AlNaSe2 (I-42d, no. 122), (1 1 0) slab by ML-DFT (r2SCAN) → ionization potential 5.9 eV
Al2CdAs2Te (Cmc21, no. 36), (1 0 0) slab by ML-r2SCAN+rVV10 → ionization potential 5.6 eV
La2SbO5 (P-1), (01-1) surface by ML-r2SCAN+rVV10 → ionization potential 5.3 eV
TiPO4 (P21/m), (101) surface by ML-r2SCAN+rVV10 → ionization potential 5.0 eV
Rb3La3NpSe8 (R-3m), (10-14) surface by ML-DFT (r2SCAN) → ionization potential 4.4 eV
SrGa2P2 (P63/mmc), (11-24) surface by ML-r2SCAN+rVV10 → ionization potential 3.3 eV
Ni16Al6Zr2O29 (C2/m, no. 12), (1 0 -1) slab by ML-r2SCAN+U → ionization potential 5.3 eV
Tl2Ti2O7 (C2/m), (021) surface by ML-DFT (r2SCAN) → ionization potential 7.3 eV
FeGe8O2 (P-3m1), (10-11) surface by ML-DFT (r2SCAN) → ionization potential 4.9 eV
Ni2K3SbO6 (P63/mcm, no. 193), (11-20) slab by ML-r2SCAN+U → ionization potential 3.4 eV
vanadium dioxide (Pca21, no. 29), (1 0 0) slab by ML-r2SCAN+U → ionization potential 6.1 eV
BiRbTe2 (R-3m, no. 166), (01-12) slab by ML-DFT (r2SCAN) → ionization potential 4.8 eV
Lu2Ge4CN6 (P21/c, no. 14), (0 1 0) slab by ML-DFT (r2SCAN) → ionization potential 4.4 eV
SnAl2ZnO6 (P-1, no. 2), (1 0 0) slab by ML-DFT (r2SCAN) → ionization potential 7.0 eV
Ti2GeO6 (P42/mnm, no. 136), (1 1 0) slab by ML-DFT (r2SCAN) → ionization potential 7.9 eV
MoMgO4 (I-4), (100) surface by ML-DFT (r2SCAN) → ionization potential 8.4 eV
Ba4AlNbO8 (P21/c), (100) surface by ML-DFT (r2SCAN) → ionization potential 3.3 eV
MgSrSi2O6 (C2/m, no. 12), (1 0 -1) slab by ML-r2SCAN+rVV10 → ionization potential 7.0 eV
YGeH3C3O8 (Cm, no. 8), (2 0 -1) slab by ML-DFT (r2SCAN) → ionization potential 7.1 eV
Ba2CaAs2O8 (R-3m, no. 166), (0001) slab by ML-DFT (r2SCAN) → ionization potential 4.9 eV
Pt2BiN7F24 (R3m, no. 160), (11-20) slab by ML-r2SCAN+rVV10 → ionization potential 8.8 eV
Rb3I2H (P-3m1, no. 164), (10-12) slab by ML-DFT (r2SCAN) → ionization potential 4.7 eV
WHf7Zn16O32 (C2/m, no. 12), (0 0 1) slab by ML-DFT (r2SCAN) → ionization potential 4.0 eV
Al5LiBaTe3P4 (Cc, no. 9), (1 0 2) slab by ML-DFT (r2SCAN) → ionization potential 5.2 eV
BiAg5Cl12 (P-1, no. 2), (0 1 0) slab by ML-r2SCAN+rVV10 → ionization potential 7.1 eV
NiZn2Cs2S4 (Pbam, no. 55), (1 1 0) slab by ML-DFT (r2SCAN) → ionization potential 3.5 eV
platinum disulfide (Pbca, no. 61), (0 0 1) slab by ML-DFT (r2SCAN) → ionization potential 5.5 eV
CdSr2TeS2 (P63/mmc, no. 194), (10-10) slab by ML-DFT (r2SCAN) → ionization potential 4.5 eV
CaMg4CN2 (P-3m1), (10-12) surface by ML-DFT (r2SCAN) → ionization potential 2.8 eV
AlSF (P-3m1, no. 164), (0001) slab by ML-r2SCAN+rVV10 → ionization potential 8.0 eV
InZn2AsO6 (C2/c, no. 15), (0 0 1) slab by ML-DFT (r2SCAN) → ionization potential 6.9 eV
Zr3SnO8 (P2/m), (10-2) surface by ML-DFT (r2SCAN) → ionization potential 7.4 eV